Machine-learning estimates, not calculations

According to ML-predicted r²SCAN+rVV10, Fm-3m Ni(100) on R-3c Ba3W2O9(01-12) (remark: this method failed a lab check: work of separation) has a work of separation per unit area of 1 J m-2.
According to ML-predicted r²SCAN+rVV10, R-3c LaCuO3(01-12) on F-43m SiGe(110) (remark: this method failed a lab check: work of separation) has a work of separation per unit area of 4 J m-2.
According to ML-predicted r²SCAN+rVV10, Pm-3m CoGa(110) on Pna21 CdP2(100) (remark: this method failed a lab check: work of separation) has a work of separation per unit area of 1.1 J m-2.
According to ML-predicted r²SCAN+rVV10, a RbLuS2 (10-11) (R-3m)/Li3PO4 (100) (Pnma) stack has a work of separation per unit area of 0.3 J m-2.
At the ML-predicted r²SCAN+rVV10 level, a LaH2 (110) (Fm-3m)/MoO3 (100) (Pnma) stack (remark: this method failed a lab check: work of separation) shows a work of separation per unit area of 3.1 J m-2.
According to ML-predicted r²SCAN+rVV10, Rh (111) deposited on CrB-structured YSi (111) (remark: this method has passed no lab check, and failed one on pairs that react) has an interface separation energy of 3.9 J m-2.
According to ML-predicted r²SCAN+rVV10, a TaIrTe4 (001) (Pmn21)/Yb (111) (Fm-3m) stack has a work of separation per unit area of 1.6 J m-2.
According to ML-predicted r²SCAN+rVV10, a LaPd3 (100) (Pm-3m)/MgRh2O4 (100) (Fd-3m) stack (remark: this method failed a lab check: work of separation) has a work of separation per unit area of 4.1 J m-2.
According to ML-predicted r²SCAN+rVV10, an YSi2 (11-20) (P6/mmm)/KTbS2 (0001) (R-3m) stack (remark: this method failed a lab check: work of separation) has a work of separation per unit area of 0.4 J m-2.
At the ML-predicted r²SCAN+rVV10 level, a PaN (111) (Fm-3m)/Y2C (0001) (R-3m) stack shows a work of separation per unit area of 2.9 J m-2.
According to ML-predicted r²SCAN+rVV10, I-43d Sc4C3(100) on Fm-3m ScN(100) has a work of separation per unit area of 1.9 J m-2.
At the ML-predicted r²SCAN+rVV10 level, an Ir (100) (Fm-3m)/CoSn2 (100) (I4/mcm) stack shows a work of separation per unit area of 3.6 J m-2.